Properties predicted by machine learning for materials that may not exist (not calculations).

- CrFeCs₂S₄ in P2₁/m, monoclinic: ML-r2SCAN optical dielectric constant 5.25
- ZrBaSb₂O₆ in P-3m1, trigonal: ML-r2SCAN ε∞ (r2SCAN) 3.78
- BiAsTeSeS in R3m, rhombohedral: ML-HSE06 optical dielectric constant 21.1
- BiYbO₃ in Pnma, orthorhombic: ML-HSE06 optical dielectric constant 4.86
- Al₁₄Ba₁₂O₃₃ in I-4, tetragonal: ML-r2SCAN ε∞ (r2SCAN) 3.01
- Zn₂CdBe₂S₅ in I-4m2, tetragonal: ML-r2SCAN ε∞ (r2SCAN) 5.26
- Mo₂CuLi₃O₈ in R3, rhombohedral: ML-r²SCAN+U and HSE06 optical dielectric constant 3.63
- CrSr₃F₇ in Cm, monoclinic: ML-PBEsol+U optical dielectric constant 2.43
- In₂Mg₃S₆ in R3, rhombohedral: ML-r2SCAN ε∞ (r2SCAN) 4.48
- CdK₆O₄ in P6₃mc, hexagonal: ML-r2SCAN ε∞ (r2SCAN) 3.15
- RuZnBaO₄ in Imma, orthorhombic: ML-r2SCAN ε∞ (r2SCAN) 6.06
- PtBa₈Si₂O₁₄ in C2, monoclinic: ML-r2SCAN optical dielectric constant 3.78
- Li₂GeWO₆ in P1, triclinic: ML-r2SCAN optical dielectric constant 4.22
- Ga₄Y₄Ge₃O₁₇ in P-1, triclinic: ML-r²SCAN and HSE06 optical dielectric constant 3.73
- Ga₄Sr₅Ge₄Sb₄O₁₃ in P2₁/c, monoclinic: ML-r²SCANh optical dielectric constant 5.58
- Hg2MoO3(SeO3) in Pbcm: ML-r2SCAN ε∞ (r2SCAN) 4.95
- Hf7TiS16 in F-43m: ML-r2SCAN optical dielectric constant 8.7
- Fr4Ca2ZnH10 in P-4: ML-HSE06 optical dielectric constant 3.35
- W₂VNbZrO₁₃ in P-1, triclinic: ML-HSE06 optical dielectric constant 4.20
- NiZn₂Mg₂CaO₆ in P-1, triclinic: ML-r2SCAN optical dielectric constant 4.00
- MgGe₂₅Si₁₄ in P-4, tetragonal: ML-r2SCAN ε∞ (r2SCAN) 15.1
- antimony(III) iodide (SbI₃) in R-3, rhombohedral: ML-HSE06 optical dielectric constant 6.59
- BaSiIrO6 in P-1: ML-HSE06 optical dielectric constant 5.06
- La9Lu6I5O30 in P2/m: ML-HSE06 optical dielectric constant 4.19
- PdFeKO₄ in P2/m, monoclinic: ML-r²SCAN+U and HSE06 optical dielectric constant 4.83
- AlCd₄PTe₄ in Cm, monoclinic: ML-r²SCAN and r²SCAN+rVV10 optical dielectric constant 7.82
- Ba2SnSbN in R3m: ML-HSE06 optical dielectric constant 10.6
- CsAcF4 in Pnma: ML-HSE06 optical dielectric constant 2.30
- Sc2V3O6 in Pnma: ML-HSE06 optical dielectric constant 5.30
- Mg3Li3Ta2S8 in C2: ML-r2SCAN ε∞ (r2SCAN) 7.71
- WEu₂O₆ in P31c, trigonal: ML-r²SCANh optical dielectric constant 4.62
- Be7Te7As2S3 in P1: ML-HSE06 optical dielectric constant 8.3